A fitted model's guesses for known or invented materials (not simulated directly).

With ML-r²SCAN+rVV10, we obtain for 2L-VTcS$_4$ (remark: this method failed a lab check) a work of separation of 0.35 J/m².

With ML-r²SCAN+rVV10, we obtain for bilayer TiReTe4 (remark: this method failed a lab check) a work of separation of 0.35 J/m².

Calculations on bilayer V with ML-r²SCAN+rVV10 (remark: this method failed a lab check) yield a work of separation of 0.40 J/m².

With ML-r²SCAN+rVV10, we obtain for 2L-YBr$_3$ (remark: this method failed a lab check) a work of separation of 0.16 J/m².

Calculations on bilayer Ta2S with ML-r²SCAN+rVV10 (remark: this method failed a lab check) yield a work of separation of 0.62 J/m².

With ML-r²SCAN+rVV10, we obtain for 2L-ZrTe$_5$ (remark: this method failed a lab check) a work of separation of 0.27 J/m².

With ML-r²SCAN+rVV10, we obtain for 2L-TiCl$_2$ (remark: this method failed a lab check) a work of separation of 0.20 J/m².

With ML-r²SCAN+rVV10, we obtain for bilayer PdS2 (remark: this method failed a lab check) a work of separation of 0.40 J/m².

Calculations on 2L-YOBr$_2$ with ML-r²SCAN+rVV10 (remark: this method failed a lab check) yield a work of separation of 0.24 J/m².

With ML-r²SCAN+rVV10, we obtain for bilayer B2S2O9 (remark: this method failed a lab check) a work of separation of 0.24 J/m².

With ML-r²SCAN+rVV10, we obtain for 2L-MnTeSe$_4$ (remark: this method failed a lab check) a work of separation of 0.34 J/m².

With ML-r²SCAN+rVV10, we obtain for 2L-ZrI (remark: this method failed a lab check) a work of separation of 0.29 J/m².

Calculations on bilayer As2S3 with ML-r²SCAN+rVV10 (remark: this method failed a lab check) yield a work of separation of 0.26 J/m².

Calculations on bilayer CoNiBr4 with ML-r²SCAN+rVV10 (remark: this method failed a lab check) yield a work of separation of 0.22 J/m².

Calculations on 2L-Lu$_2$PBr$_2$ with ML-r²SCAN+rVV10 (remark: this method failed a lab check) yield a work of separation of 0.24 J/m².

Calculations on 2L-Ta$_2$AgSe$_4$ with ML-r²SCAN+rVV10 (remark: this method failed a lab check) yield a work of separation of 0.40 J/m².

With ML-r²SCAN+rVV10, we obtain for 2L-HfTeSe$_4$ (remark: this method failed a lab check) a work of separation of 0.28 J/m².

Calculations on 2L-BaPSe$_3$ with ML-r²SCAN+rVV10 (remark: this method failed a lab check) yield a work of separation of 0.25 J/m².

Calculations on bilayer ScI3 with ML-r²SCAN+rVV10 (remark: this method failed a lab check) yield a work of separation of 0.19 J/m².

With ML-r²SCAN+rVV10, we obtain for bilayer MnPS4 (remark: this method failed a lab check) a work of separation of 0.26 J/m².

With ML-r²SCAN+rVV10, we obtain for bilayer CuSe (remark: this method failed a lab check) a work of separation of 0.37 J/m².

With ML-r²SCAN+rVV10, we obtain for 2L-NbTiS$_4$ (remark: this method failed a lab check) a work of separation of 0.35 J/m².

Calculations on 2L-NbCoS$_4$ with ML-r²SCAN+rVV10 (remark: this method failed a lab check) yield a work of separation of 0.35 J/m².

Calculations on 2L-SbBr$_3$ with ML-r²SCAN+rVV10 (remark: this method failed a lab check) yield a work of separation of 0.19 J/m².